crystal & space group & theory & bulk modulus [GPa] \\
\hline
orthorhombic Sc$_3$Rh$_2$AuSiSb$_2$ & Imm2, orthorhombic & ML-r²SCAN & 123 \\
triclinic N$_{12}$H$_{10}$Eu$_2$O$_{16}$ & P$\bar{1}$, triclinic & ML-r2SCAN+rVV10 & 27.5 \\
trigonal CsAu$_3$S$_2$ & P$\bar{3}$m1, trigonal & ML-r²SCAN & 14.5 \\
monoclinic Y$_8$Mg$_2$In & C2/m, monoclinic & ML-r²SCAN & 43.1 \\